Calculated results with some random noise added

formula; space group; case; theory; remark; result
4H-SiC; P63mc; As_Si-Be_Si pair; approximate HSE06; -; energy lowering upon pairing, As_Si(+1) + Be_Si(-1) → As_Si–Be_Si(0) 0.59 eV
bixbyite Y2O3; -; vacancy-assisted Sc on Y sites (with V_Y) [-3]; approximate r2SCAN; -; hopping barrier for long-range diffusion (in all three dimensions) 2.61 eV
monoclinic HfO2; -; S_O substitutional defect next to La on the Hf sublattice; approximate HSE06; "the host may rearrange around La_Hf–S_O(+7); La_Hf–S_O(+7) may not be converged; the host may rearrange around La_Hf(+2); S_O(+8) may not be converged; a level of La_Hf–S_O may be missing"; binding energy evaluated at the host's own trapped hole's level 0.53 eV
rutile GeO2; P42/mnm; As_Ge-Si_Ge pair; approximate HSE06; -; complex binding energy with E_F at the valence band's top 0.42 eV